Estimates from a network trained on simulations:

When HfAgLiBr6 (space group P1) is calculated with ML-r2SCAN+rVV10, the me* is 2.3 mₑ.